Interstitial Pt in Ba4Pd2PtO10 (space group P21/c) was studied in ML-r²SCAN with HSE06 band edges (remark: further charges may be stable), where its (1+/0) level relative to the valence band maximum equals 1.54 eV.
An In-on-Sn antisite in SnIn3ZnP5 (space group C222, orthorhombic) was studied in ML-r²SCAN+rVV10 with HSE06 band edges (remark: further charges may be stable), where its (1+/0) level relative to the valence band maximum equals 0.01 eV.
A H interstitial in BiVO4 (bismuth vanadate) (space group I4_1/a, tetragonal) was studied in ML-DD-RSH-CAM (remark: further charges may be stable), where its (1+/0) level relative to the valence band maximum equals 1.93 eV.
Within ML-r²SCAN with HSE06 band edges, the C vacancy in ThCa11C24 (space group C2/m, monoclinic) (remark: further charges may be stable) is found to have a (1+/0) level relative to the valence band maximum of 0.82 eV.